Provenance: each value below was estimated by a machine-learned model emulating the named method, and none was calculated or measured. Some random noise has been added.

The estimated HSE06 functional places the interstitial detachment energy (cost of moving the added interstitial far from the cluster, all species neutral) for one F atom in an interstitial position held at the Be2V cluster in Ge (Fd-3m) at 3.7 eV.
For Ir(111) deposited over a sheet density of 8.9e14 H atoms per cm² on corundum-type In2O3(0001) (remark: not checked against measurements), the relaxed work of adhesion at the estimated r2SCAN level of theory is about 0.2 J/m2.
System: substitutional N on the Si site at the interface that Si(111) forms with TiCu2Al (remark: an idealized interface); functional: estimated r2SCAN; energy of segregation (dopant at the optimal interface site minus dopant in the semiconductor): -3.30 eV.
The pair binding energy (energy of the isolated neutral defects minus that of the neutral pair) that estimated HSE06 assigns to a vacancy on the Hf sublattice in HfZrO4 (Pc) after capturing Li at an interstitial site is 6.2 eV.
Within the estimated HSE06 approximation, the pair binding energy for a single Sn atom replacing In immediately neighbouring an interstitial Ru atom in In2O3 (Ia-3) (remark: all defects neutral) takes the value -0.4 eV.
For interstitial Ta paired with the Cr_In substitutional defect at nearest-neighbour distance in InGaAs2, we find the estimated HSE06 pair binding strength (energy by which the neutral pair lies below its separate neutral constituents) to be 1.47 eV.
The estimated r2SCAN result for the relaxed separation energy per unit area of NiAl(110) bonded to FeB-type TiB(101) with 10.1 atoms/nm² of C in between (remark: not checked against measurements) is 1.9 J/m².
Checked the estimated HSE06 interstitial trapping energy for a vacancy with four N on neighbouring lattice sites in Si with one S atom in an interstitial position attached (remark: all defects neutral) and got 1.6 eV.
The estimated HSE06 value of the defect binding energy (pair and separate parts all uncharged, positive means bound) for Sn on the Si sublattice immediately neighbouring substitutional Sn in Si is about -0.2 eV.
Density functional theory with estimated HSE06 puts the binding energy (energy released when two neutral defects form a neutral pair) for Hf substituting for B adjacent to F substituting for As in BAs at 3.50 eV.
According to estimated HSE06, the interstitial trapping energy (energy before capture minus energy after, neutral charge states throughout) for the defect in silicon made by adding the Cu_i defect to the dopant-decorated vacancy SbV equals about 3.47 eV.
Estimated HSE06 predicts the pair binding energy (energy of the isolated neutral defects minus that of the neutral pair) for a single Zn atom replacing Si and Al at a site normally held by Si side by side in Si (Fd-3m) to be about 0.5 eV.
We consider a defect pair in TiO2 (P42/mnm) with Mo at an interstitial site next to Be substituting for Ti (remark: all defects neutral), for which the estimated HSE06 defect-pair binding energy is 5.4 eV.
At the estimated r2SCAN level, the minimum segregation energy (interface minus semiconductor interior, at the most favourable site) for Te occupying one Ge site at the interface that Ge(001) forms with Os (remark: an idealized interface) is -1.7 eV.
